Machine-learning estimates, not calculations

surrogate HSE06 predicts that W on Hf's site next to interstitial Be in HfO2 [Pca21] has a complex binding energy for total charge +2 of 0.41 eV.